# Surrogate-model predictions for real and hypothetical materials (not calculations)

## amorphous 65.8SiO2·24.2Ta2O5·9.9MgO
ML-r²SCAN results
remark: a learned potential made the glass
predicted E_g including tail states: 3.9 eV

## amorphous 58SiO2·42MgO
ML-HSE results
remark: a learned potential made the glass
predicted E_g including tail states: 5.4 eV

## glassy Si–Y–Sc–Ta–O–N (21.9 at.% Si, 6.8 at.% Y, 6.8 at.% Sc, 2.3 at.% Ta, 46.6 at.% O and 15.5 at.% N)
ML-HSE results
remark: a learned potential made the glass
predicted E_g including tail states: 4.4 eV

## amorphous Sb9Te63Se28
ML-HSE results
remark: a learned potential made the glass
predicted band gap (tail states excluded): 1.2 eV

## amorphous Ge13Sb21Se66
ML-HSE results
remark: a learned potential made the glass
predicted band gap (tail states excluded): 2.1 eV

## amorphous Ge39As26S35
ML-HSE results
remark: a learned potential made the glass
predicted band gap (tail states excluded): 1.9 eV

## amorphous Si9Te91
ML-HSE results
remark: a learned potential made the glass
predicted band gap (tail states excluded): 1.2 eV

## amorphous Ge5As8Sb15Se14S58
ML-HSE results
remark: a learned potential made the glass
predicted band gap (tail states excluded): 2.3 eV

## amorphous 35.4Al2O3·46.2SiO2·18.5Y2O3
ML-r²SCAN results
remark: a learned potential made the glass
predicted E_g including tail states: 4.5 eV

## amorphous Ge5Si13As11Te59S12
ML-r²SCAN+D3 results
remark: a learned potential made the glass
predicted band gap (tail states excluded): 1.2 eV

## amorphous Ge23Sb6Te49Se22
ML-r²SCAN+D3 results
remark: a learned potential made the glass
predicted band gap (tail states excluded): 1.1 eV

## amorphous Ga4Ge6Se62S28
ML-HSE results
remark: a learned potential made the glass
predicted band gap (tail states excluded): 2.3 eV